Estimates, from a fitted model

For each compound: ML-estimated thermal conductivity [W/(m K)]; ML-estimated characteristic Debye temperature [kelvin]
Y3CdGaSeS6: 1.22 287
mercury cadmium selenide Hg0.87Cd0.13Se (space group F-43m): 0.80 150
niobium mercury selenide NbHgSe3: 0.80 179
europium strontium copper antimonide Eu0.96Sr0.04CuSb: 2.64 238
mercury europium iodide Hg0.92Eu0.08I: 0.401 96.6
RbBaTeF: 1.36 174
osmium antimonide OsSb3: 6.0 268
Ca1.004Sr0.982Fe0.011Mn0.003Ru0.06C1.94O6: 2.35 437
tantalum lead sulfide Ta2PbS6 (space group C2/m): 1.94 211
TlBiO3: 1.18 237
thallium lead bromide TlPb2Br5 (space group I4/mcm): 0.326 114
holmium iron oxide Ho3Fe5O12: 5.4 504
nickel fluoride NiF: 32.3 387
BaGe2O5: 2.95 394
platinum iodide PtI2: 2.54 120
La4Si3O12: 3.15 448
BaTi(PO4)2: 2.68 452
EuBr2 (space group Fm-3m): 1.08 162
MgHO0.95S0.05F: 5.3 597
DySbCu: 7.1 287
TmSI: 2.06 166
GaCO2 (space group P2_1/c): 6.1 427
InCuAs2Cl4: 1.05 169
Mg2Ge0.18Si0.82: 4.19 555